These calculated values have been blurred a little, so none is exact.

In the approximate r²SCAN (VASP, relaxed) description of As for Si in plane 3 (site 1, with 3 Ge and 1 Si as neighbours) at a contact of amorphous Ti0.50(Si,Ge)0.50 on Si0.5Ge0.5, sample 7, the dopant segregation energy referenced to the bulk is about -0.7 eV.
For the metastable E$_{CBM}$ - E(-1/0) of an Y substitutional on Hf next to an O-site vacancy in hafnium orthosilicate (I4$_{1}$/amd, #141), approximate HSE06 yields about 3.66 eV.
Approximate r²SCAN partitioning energy (bulk Al$_{0.5}$Ga$_{0.5}$As minus bulk GaAs) for the Cd-on-Al or Cd-on-Ga substitutional defect at the interface of Al$_{0.5}$Ga$_{0.5}$As on (001) GaAs (1.56×10¹⁴ per cm²): 0.1 eV.
Property: valence band offset ΔE$_{v}$ (positive if lower in TiNBr); system: TiNBr on ZnPS3 (remark: this method failed a lab check: barrier for holes); approximate r²SCAN+rVV10 with HSE06 band edges value: about 0.48 eV.
Within the approximate r²SCAN approximation, the lowest energy found at a separation of 4.56 Å relative to the nearest-neighbor pair (charge state 0) for a Ge substitutional on Zr next to a Hf substitutional on Zr in monoclinic zirconium dioxide (P2$_{1}$/c, #14) takes the value 0.00 eV.
Within approximate r²SCAN+rVV10, the work of separation per unit area for I4mm Pb2ZrTiO6(110) [perovskite (100)] on P-3m1 SrMg2Sb2(0001) comes to about 1.9 J/m².
Using approximate HSE06, we find that the binding energy (neutral defects, energy released on pairing) for Te on Si's site next to Te on Si's site in diamond cubic Si (Fd-3m) is 1.75 eV.
For C on O's site next to Mg on Si's site in alpha-quartz SiO2 (P3221) (remark: C_O–Mg_Si(+1) may not be converged), the approximate HSE06 E(0/+1) - E$_{VBM}$ is about 4.57 eV.
Evaluating the E$_{CBM}$ - E(0/+1) for a Ga substitutional on Hf next to an Y substitutional on Zr in ordered Hf$_{0.5}$Zr$_{0.5}$O$_{2}$ (Pc, #7, an ordered alloy) (remark: the host may rearrange around Ga_Hf–Y_Zr(+1)) with approximate HSE06 gives 5.0 eV.
